Within ML-r2SCAN meta-GGA, the Rb-Sr-Au-Al compound Rb3Sr2Au4Al2 [P-3m1, #164] is found to have an imaginary part of the interband dielectric function at 2 eV of 8.
Within ML-r2SCAN meta-GGA, the La-Nd-Co-Sn compound La5NdCo7Sn12 [Im-3, #204] is found to have an average sound velocity of 2.6 km/s.
VNa3O2S2 [Pbca, #61] was studied in ML-r2SCAN meta-GGA, where its effective mass of holes in the c direction equals 6 mₑ.
BaZnPO4F [Cc, #9] was studied in ML-r2SCAN meta-GGA, where its energy offset between the first and second valence bands equals 0.01 eV.
Within ML-r2SCAN+rVV10 shifted to the HSE06 gap, CaSn3Br8 [R-3m] is found to have a direct contribution to the absorption coefficient at 589 nm of 0 per μm.
Within ML-r2SCAN meta-GGA, Nb3Pd2In3 [P-62m] is found to have a CIE L* of 78.
the ruthenium gallium boride Ru4GaB4 [Immm, #71] was studied in ML-r2SCAN meta-GGA, where its elastic modulus (E) equals 327 GPa.
KNdTe2O8 [C2/m] was studied in ML-r2SCAN meta-GGA, where its strongest infrared line wavenumber equals 637 cm^-1.